Compound  Space group  Method  Total solar absorptance of an opaque surface [%]
AgY₅SbTeSe₃  #99  ML-r²SCAN+rVV10  55.5
RaNiP₅Rh₃  #62  ML-DFT-r2SCAN  51.0
BaB₂C₁₆  #38  ML-DFT-r2SCAN  68.1
MgNiY₂  #38  ML-DFT-r2SCAN  38.6